Formula	Space group	System	Functional	Remark	Result
Cu₁₅Nb₁₆O₄₈	R3, rhombohedral	-	ML-r2SCAN	-	estimated band gap E_g 0.0 eV
ZnSnO₃ (zinc metastannate)	R3̄, rhombohedral	N substitutional on O	ML-r2SCAN with HSE06 band edges	further charges may be stable	(+/0) CTL above the VBM 1.1 eV
(202̄5)-oriented LiZn₇Ni₈O₁₆ surface	R3̄m, rhombohedral	-	ML-r2SCAN	-	meta-GGA (r2SCAN) adsorption energy for *H -1.2 eV
Li₂Mo₅H₂O₁₇	R3̄, rhombohedral	-	ML-r2SCAN	without LO-TO splitting	highest phonon wavenumber at q = 0 (without LO–TO splitting) 2830 cm⁻¹
Ca2NiSb3	P6/mmm	(21-31) surface	ML-r2SCAN	-	work function φ 4.0 eV
Fr₂Cd₅Hg₅Cl₂₂	P1̄, triclinic	-	ML-r2SCAN+rVV10	-	K_0 20 GPa
V₃Ta gate on ZrO₂	-	-	ML-r2SCAN	a learned potential made the glass; this method failed a lab check	gate electrode EWF 3.9 eV
Rh₃Sb₂	P6̄m2, hexagonal	-	ML-r2SCAN, quasi-harmonic to first order	-	α_V/3 at 300 K (r2SCAN) 11 ppm/K